compound & space group & case & functional & remark & result \\
\hline
SrHfO$_3$/PbGe$_{0.5}$Hf$_{0.5}$O$_3$ heterojunction, pseudomorphic on NaTa$_{0.5}$Sb$_{0.5}$O$_3$(001) & - & - & an ML model of a dielectric-dependent hybrid with spin–orbit coupling & this method failed a lab check & hole barrier from SrHfO$_3$ into PbHf$_{0.5}$Ge$_{0.5}$O$_3$ -1.1 eV \\
bilayer TaNi2S2 & - & - & ML-r²SCAN+rVV10 & this method failed a lab check & work of separation W$_{sep}$ 0.38 J/m2 \\
Au(001) bonded to CaWO$_4$(001) & - & - & ML-r²SCAN+rVV10 with HSE06 band edges & - & electron injection barrier 1.7 eV \\
Bi$_4$O$_7$(010) [P$\bar{1}$]/TaB$_2$(10$\bar{1}$1) [P6/mmm] & - & - & ML-r²SCAN+rVV10 & this method failed a lab check & W$_{sep}$ 1.5 J/m2 \\
β-AlGa$_{0.75}$In$_{0.25}$O$_3$/β-Ga$_{1.75}$In$_{0.25}$O$_3$ heterojunction, pseudomorphic on β-Al$_{0.5}$Ga$_{1.5}$O$_3$(001) & - & - & an ML model of a dielectric-dependent hybrid with spin–orbit coupling & this method failed a lab check & hole barrier from β-AlIn$_{0.25}$Ga$_{0.75}$O$_3$ into β-In$_{0.25}$Ga$_{1.75}$O$_3$ -0.2 eV \\
Mg$_2$(SO$_4$)S & P2$_1$/c, monoclinic & Sb$_{S}$ & an ML model of the study of a defect (r²SCAN, against HSE06's band edges, with one trapped carrier's self-interaction removed) & further charges may be stable & defect formation enthalpy at mid-gap E$_F$ under the growth conditions most favourable to the defect 2.4 eV \\
Pb$_{0.59}$Ta$_{0.3}$Ti$_{0.11}$O$_{1.56}$ glass & - & - & ML-r²SCAN+rVV10 & a learned potential made the glass & gravimetric density 7.9 g cm⁻³ \\
ZnBe$_2$N$_2$(010) & Cmc2$_1$, orthorhombic & - & ML-r²SCAN & - & surface energy γ 1.3 J/m2 \\
Hf$_4$BeCo$_3$ & I4/mmm, tetragonal & - & ML-r²SCAN & - & enthalpy of formation -0.3 eV per atom \\
SrTa$_2$O$_4$(001) & Pmmn, orthorhombic & from the bulk band edges & ML-HSE & - & VBM depth below vacuum 2.6 eV \\
Cs2TlYF6 & P21/m & - & ML-r²SCAN & - & G-modulus 11 GPa \\
SnNi & R$\bar{3}$m, rhombohedral & neutral Vac$_{Sn}$, in the tin-rich limit & ML-r²SCAN & - & defect formation energy 1.9 eV \\
AgMo$_3$S$_4$(1$\bar{2}$2) & P$\bar{1}$, triclinic & - & an ML model of the study of adsorption in HSE06 (starting from r²SCAN's structures) & - & energy of adsorption of OH from the Heyd–Scuseria–Ernzerhof (HSE06) functional 0.3 eV \\
In0.125Ga0.875As/GaAs0.25P0.6875Sb0.0625 on GaAs(001) & - & - & ML-HSE06 with spin–orbit coupling & this method failed a lab check & hole barrier from In$_{0.125}$Ga$_{0.875}$As into GaAs$_{0.25}$P$_{0.6875}$Sb$_{0.0625}$ 0.1 eV \\
1L h-BN supported on HfN(100) & - & - & ML-r²SCAN+rVV10 & - & work of adhesion W$_{adh}$ for rigid separation 0.5 J/m2 \\
CNbN2 & P4/mmm & - & ML-r²SCAN & - & ħω_p 6.7 eV \\
SnN$_2$Se$_2$ & C2/m, monoclinic & - & an ML model of an optimally tuned hybrid & - & predicted electronic band gap 2.4 eV \\
amorphous In73Si23Hf4 oxynitride with 49% N & - & - & ML-r²SCAN & a learned potential made the glass & ε$_s$ 18 \\
β-Ga$_{1.75}$In$_{0.25}$O$_3$/β-AlGaO$_3$ heterojunction, pseudomorphic on β-Al$_{0.25}$Ga$_{1.75}$O$_3$($\bar{2}$01) & - & - & an ML model of a dielectric-dependent hybrid with spin–orbit coupling & this method failed a lab check & electron barrier from β-In$_{0.25}$Ga$_{1.75}$O$_3$ into β-AlGaO$_3$ 0.9 eV \\
Sr$_7$Mo$_2$PbO$_{14}$ & Fmm2, orthorhombic & - & ML-HSE & - & predicted electronic band gap 2.7 eV \\
amorphous Hf55Co45 oxide & - & - & ML-r²SCAN with HSE06's shift & a learned potential made the glass; this method failed a lab check & predicted Tauc gap 4.1 eV \\
CuAlCSe(010) & Cc, monoclinic & from the bulk band edges & ML-r²SCAN & - & VBM depth below vacuum 5.0 eV \\
amorphous Sc43Hf36Si21 oxynitride with 50% N & - & - & ML-r²SCAN+rVV10 & a learned potential made the glass & Young's modulus 151 GPa \\
arsenopyrite iron sulfarsenide & - & P$_{S}$, growth conditions giving the lowest defect formation energy & ML-r²SCAN with HSE06 band edges & further charges may be stable & formation energy for E$_F$ in the middle of the band gap 0.4 eV \\